Estimates, from a fitted model

# ML-estimated formation enthalpy [eV/atom]; ML-estimated volume per atom [Å³]; ML-estimated thermal conductivity [W/(m K)]
Ta2Fe3Si (tantalum iron silicide) is -0.37, 13.0, 8.2
KSeF5 is -2.17, 16.5, 0.86
CuBSe is -0.08, 15.3, 5.4
Sc2Pt2O7 (scandium platinum oxide) is -2.15, 10.9, 10.8
Cs2YSnCl9 (cesium yttrium tin chloride) is -2.03, 32, 0.52
ordered Ca0.5Ba0.5SiO3 is -3.39, 13.8, 2.00
CeAl4Pt intermetallic is -0.76, 18.7, 13.7
AgYF4 (silver yttrium fluoride) is -3.32, 13.9, 1.60
Eu6Fe23 intermetallic is 0.02, 15.7, 11.4
Nd2O2N2 is -2.37, 14.2, 3.90
orthorhombic AsTaO4 (#62) is -2.32, 13.4, 2.36
ZnFe3 is -0.01, 12.5, 35.5
Al0.23In0.019C0.001Ga0.75N is -0.92, 11.3, 23.3
Li17Ga4 intermetallic is -0.17, 17.3, 31.6
CaNd6Ga2Te3S10 is -1.90, 25, 0.86
CeSi0.25Ge0.75O4 is -2.99, 12.7, 6.0
Ni16.42Ge3.99Si0.01 is -0.23, 11.2, 24.0
Mg0.98Fe0.02Se is -1.49, 21, 3.64
IrH2 (iridium hydride) is 0.09, 7.4, 37.1
HfIr is -0.98, 17.2, 41.5
ScO (scandium oxide) is -3.18, 11.3, 36.9
Ag2SnHgO4 (silver tin mercury oxide) is -0.84, 15.3, 2.78
Ge2Ir3 is -0.26, 14.7, 8.8
SrMg2P6O18 is -2.76, 12.2, 2.62